Surrogate-model predictions for materials that may not exist

When the point defect V_C in Be2CON2 in Fmm2 (in the growth that favours it most) is calculated with ML-r2SCAN with HSE06 band edges (remark: further charges may be stable), the energy of defect formation with the Fermi level at the gap centre is 4.3 eV.
When Cu3Hf4(105) surface in I4/mmm is calculated with ML-r²SCAN, the γ_surf is 2.0 J/m2.
We ran ML-HSE on C21H12FN3O in C2/m and found that its predicted band gap Eg is 2.8 eV.
We ran ML-r2SCAN+rVV10 with HSE06 band edges on cubic LiCl(100)/rhombohedral RbLaS2(0001) and found that its valence band offset Ev(film) − Ev(substrate) is -5.1 eV.
We ran ML-r2SCAN+D3 on amorphous Te40Sb23S37 (remark: a learned potential made the glass) and found that its per-atom formation energy is 0.0 eV atom⁻¹.
When the In0.0625Al0.6875Ga0.25Sb–Hg0.4375Cd0.0625Mg0.5S0.4375Te0.5625 heterointerface grown on AlSb(001) is calculated with ML-HSE06 with spin–orbit coupling (remark: this method failed a lab check), the conduction band offset Ec(second layer) − Ec(first layer) is -0.9 eV.
When amorphous Ge0.62Hf0.38OxNy (N/(N+O) = 0.4) is calculated with ML-r2SCAN with HSE06's shift (remark: a learned potential made the glass; this method failed a lab check), the predicted Tauc bandgap Eg is 3.6 eV.
We ran ML-r²SCAN on GaP3O9 in Cc and found that its effective mass (holes) is 7 m_0.
When amorphous As11Ge10Te79 is calculated with ML-r2SCAN+rVV10 (remark: a learned potential made the glass), the elastic modulus is 19 GPa.
We ran ML-HSE on CrLaN3 in I-43m and found that its predicted band gap Eg is 1.6 eV.
We ran ML-r2SCAN with hybrid band edges on amorphous Al0.9Zr0.1O1.13N0.28 on 4H-SiC (remark: a learned potential made the glass; this method failed a lab check) and found that its conduction band offset Ec(insulator) − Ec(semiconductor) is 0.8 eV.
When Ca3Sr5Ba2C10O30 in Cmcm is calculated with ML-r²SCAN, the effective mass (holes) is 6 m_0.
We ran ML-r²SCAN on MoTi7N8(111) surface in P-43m and found that its γ_surf is 2.3 J/m2.
We ran ML-r2SCAN+rVV10 on the (110) surface of PtSb2S4 in Pbam and found that its γ_surf is 0.2 J/m2.
When Na2PtSe2O6 in C2/m is calculated with ML-r²SCAN (remark: without LO-TO splitting), the top zone-centre optical mode is 788 1/cm.
When VP4 in contact with SiGe(110) is calculated with ML-r²SCAN, the interfacial energy σ is 1.1 J/m2.
We ran ML-r²SCAN on AlTiVO4 in Imma and found that its effective mass (holes) is 4 m_0.
When Mg migration by the interstitial mechanism in Mg3GeO in Pnma (charge: 2, path: the easiest) is calculated with ML-r2SCAN+rVV10 on a learned potential's paths, the migration barrier is 0.2 eV.
We ran ML-r2SCAN+U on CrAgFr2F6 in R-3m and found that its electron effective mass m* is 1.4 m_0.
We ran ML-r2SCAN+U on Y2Mn2VCuSiO9 in P21 and found that its formation energy per atom is -2.8 eV atom⁻¹.
When Y2GeSe(105) surface in I41/amd is calculated with ML-r2SCAN+rVV10, the γ_surf is 1.1 J/m2.
When amorphous Y80Pb20 oxide is calculated with ML-r2SCAN with HSE06's shift (remark: a learned potential made the glass; this method failed a lab check), the predicted Tauc bandgap Eg is 3.4 eV.
We ran ML-r²SCAN on Ta3ScO6 in P63/mcm and found that its ε∞ is 9.
When amorphous B0.73Zn0.27O1.365 is calculated with ML-r2SCAN with HSE06's shift (remark: a learned potential made the glass; this method failed a lab check), the predicted Tauc bandgap Eg is 5.5 eV.